{"formula": "Ti₄VMn₅ intermetallic", "sg": "P4/mmm", "xc": "ML-DFT-r2SCAN", "elastic constant (C11) [GPa]": 182}
{"formula": "RuPoS", "sg": "Pca2₁", "xc": "ML-optB86b-vdW", "density [g/cm³]": 10}